Task: estimate the ML model of a learned potential result for amorphous As28Si3Se69.
Answer: density ρ 4.12 g cm⁻³